Estimated by a model fitted to DFT

Formula	Symmetry	Case	Theory	Result
wurtzite AlN	-	(Li_Al + Fe_i) complex	ML-estimated HSE06	binding energy (positive if they attract) (Li_Al(-1) + Fe_i(+1) → Li_Al–Fe_i(0)) 2.81 eV
m-HfO2	-	(Nb_Hf + Li_i) complex	ML-predicted HSE06	binding energy (positive if they attract) (Fermi level at the conduction band's bottom) 0.12 eV
beta-Si3N4	-	(In_Si + Ta_Si) complex	ML-HSE06	binding energy (positive if they attract) (between neutral defects) 4.03 eV
theta-Al2O3	-	(Na_Al + F_i) complex	estimated HSE06	binding energy (positive if they attract) (between neutral defects) 1.46 eV
2H-WSe2	#194	(Re_W + Ta_W) complex	ML-HSE06	binding energy (positive if they attract) (between neutral defects) 1.46 eV
zinc-blende SiGe	-	(B_Si + P_Ge) complex, chemically ordered alloy	estimated HSE06	binding energy (positive if they attract) (between neutral defects) 1.4 eV
cubic diamond (C)	-	(Fe_C + Si_C) complex	surrogate HSE06	binding energy (positive if they attract) (Fe_C(+1) + Si_C(0) → Fe_C–Si_C(+1)) -0.63 eV
monoclinic ZrO2	P21/c	Be on Zr's site next to Mn on Zr's site	surrogate HSE06	binding energy (positive if they attract) (between neutral defects) 0.78 eV
diamond-cubic Ge	Fd-3m	interstitial H next to interstitial Na	ML-HSE06	binding energy (positive if they attract) (between neutral defects) 1.36 eV
HfZrO4	#7	(La_Hf + Li_i) complex, chemically ordered alloy	ML-HSE06	binding energy (positive if they attract) (La_Hf(-1) + Li_i(-1) → La_Hf–Li_i(-2)) 0.28 eV
Si2N2O	Cmc21	O on N's site next to a vacancy of O	ML-HSE06	binding energy (positive if they attract) (O_N(0) + v_O(0) → O_N–v_O(0)) 0.88 eV
cubic BAs	F-43m	Ga on As's site next to a vacancy of As	ML-estimated HSE06	binding energy (positive if they attract) (Fermi level at mid-gap) 0.99 eV
Si-I	-	(Ag_Si + Sb_Si) complex	ML-HSE06	binding energy (positive if they attract) (Ag_Si(0) + Sb_Si(+1) → Ag_Si–Sb_Si(+1)) 0.32 eV
β-Ga2O3	-	(Hf_Ga + Sr_Ga) complex	ML-estimated HSE06	binding energy (positive if they attract) (Fermi level at the conduction band's bottom) 0.5 eV
alpha-quartz SiO2	-	(Al_Si + Sc_Si) complex	ML-estimated HSE06	binding energy (positive if they attract) (Al_Si(-1) + Sc_Si(0) → Al_Si–Sc_Si(-1)) 0.63 eV
4H-SiC	-	(Ag_C + Sb_C) complex	ML-predicted HSE06	binding energy (positive if they attract) (Fermi level at mid-gap) 0.97 eV
cubic Y2O3	Ia-3	interstitial Co next to interstitial Cu	estimated HSE06	binding energy (positive if they attract) (Co_i(-1) + Cu_i(-1) → Co_i–Cu_i(-2)) 0.27 eV
alpha-quartz GeO2	#152	(Ca_Ge + v_O) complex	estimated HSE06	binding energy (positive if they attract) (Ca_Ge(0) + v_O(+2) → Ca_Ge–v_O(+2)) 2.2 eV
InGaZnO4	P2/m	Ag on Ga's site next to Lu on Ga's site, an ordered alloy	estimated HSE06	binding energy (positive if they attract) (Ag_Ga(-1) + Lu_Ga(0) → Ag_Ga–Lu_Ga(-1)) 0.18 eV
MgO	#225	(S_O + Zn_Mg) complex	ML-predicted HSE06	binding energy (positive if they attract) (Fermi level at the conduction band's bottom) 0.71 eV
2H-MoS2	#194	(F_S + Nb_Mo) complex	ML-predicted HSE06	binding energy (positive if they attract) (Fermi level at the valence band's top) 0.79 eV
zinc-blende GaAs	-	(Ga_As + Cr_i) complex	ML-predicted HSE06	binding energy (positive if they attract) (between neutral defects) 2.06 eV
zinc-blende InP	F-43m	Al on In's site next to Sb on In's site	ML-predicted HSE06	binding energy (positive if they attract) (Al_In(0) + Sb_In(+1) → Al_In–Sb_In(+1)) 0.02 eV
zinc-blende BN	-	(Ba_B + C_B) complex	estimated HSE06	binding energy (positive if they attract) (between neutral defects) 4.63 eV
zinc-blende CdTe	-	(Ge_Cd + v_Cd) complex	ML-predicted HSE06	binding energy (positive if they attract) (between neutral defects) 1.88 eV
zircon-type HfSiO4	-	(S_O + Ta_Si) complex	ML-HSE06	binding energy (positive if they attract) (S_O(+2) + Ta_Si(+1) → S_O–Ta_Si(+3)) -0.07 eV
wurtzite BeO	-	(Mg_Be + Si_Be) complex	ML-estimated HSE06	binding energy (positive if they attract) (Fermi level at the conduction band's bottom) -0.18 eV
bixbyite In2O3	Ia-3	Ca on In's site next to interstitial Na	estimated HSE06	binding energy (positive if they attract) (Fermi level at mid-gap) 0.56 eV
wurtzite GaN	-	(Ge_Ga + Li_i) complex	estimated HSE06	binding energy (positive if they attract) (Ge_Ga(+1) + Li_i(+1) → Ge_Ga–Li_i(+2)) -0.48 eV
cassiterite (SnO2)	-	(Zr_Sn + F_i) complex	estimated HSE06	binding energy (positive if they attract) (between neutral defects) 0.56 eV
hexagonal La2O3	-	(Al_La + Se_O) complex	ML-HSE06	binding energy (positive if they attract) (Al_La(0) + Se_O(+6) → Al_La–Se_O(+6)) 1.98 eV
romarchite (SnO)	-	complex of rhenium at the tin position and fluorine at the oxygen position	estimated HSE06	binding energy (positive if they attract) (between neutral defects) -0.22 eV